| formula | symmetry | functional | v_m [km s⁻¹] |
|---|---|---|---|
| FeRu3Pt2 | Cmmm | ML-r²SCAN | 3.5 |
| Ag₂HgGeTe₂Se₂ | Fmm2 | ML-r2SCAN+rVV10 | 1.6 |
| Ti₂Fe₂NbIrGa₂ | P-4m2 | ML-r²SCAN | 3.3 |
| YCu₂Al₂ | I4/mmm | ML-r²SCAN | 3.4 |
| RbGdMgCrO₆ | P2₁ | ML-r²SCAN | 3.3 |
| Rb2Pt3Se4 | Fmmm | ML-r2SCAN+rVV10 | 1.3 |
| Ba₄Sr₃NbCuW₄O₂₁ | P2₁/c | ML-r²SCAN | 3.0 |
| Ca3La4Y2Si12 | R-3m | ML-r²SCAN | 3.7 |
| Hf₃Os₄Ga | Im-3m | ML-r²SCAN | 2.9 |
| AlZn₃Rh₂Au₁₂ | P-6m2 | ML-r²SCAN | 1.6 |
| Sr3Se4Zn4 | Immm | ML-r²SCAN | 2.5 |
| HgAg₃S₃ | P-31m | ML-r²SCAN | 1.4 |
| ThPtGe | P6₃/mmc | ML-r²SCAN | 2.1 |
| SnGeSi2 | I-42d | ML-r²SCAN | 3.9 |
| ZnFeScO₄ | P-1 | ML-r2SCAN+U | 4.1 |
| GeTe2 | Pa-3 | ML-r²SCAN | 1.5 |
| Rb₆Co₂O₇ | P2₁/c | ML-r2SCAN+U | 2.2 |
| Sr₂Pt₅Ge₄ | Fmmm | ML-r²SCAN | 1.8 |
| Sb₂₁As₃Ru₈ | P2₁/m | ML-r²SCAN | 3.3 |
| Zn₃V₂O₈ | C2/c | ML-r²SCAN | 3.0 |
| Ti₄C₃ | C2/m | ML-r²SCAN | 6.1 |
| Mg₂Ag₂Al | Immm | ML-r²SCAN | 2.7 |
| BaRaCdO₃ | Pm | ML-r²SCAN | 2.1 |
| In₈C₂O | C2/m | ML-r²SCAN | 1.9 |